ML estimates for materials that may not exist (not calculations)

AlTi₃ (C2/m)
functional: ML-DFT-LDA
Young's modulus: 160 GPa

BeF₂ (Ia3̄d)
functional: ML-r²SCAN
predicted least direct gap: 8.42 eV

MoMnF₆ (C2/m)
functional: ML-r2SCAN+U
distance to the next conduction band of its spin: 1.68 eV

WZn₂Tb₅LiS₈ (Imma)
functional: ML-r²SCAN
vibrational free energy (1000 K): -380 meV/atom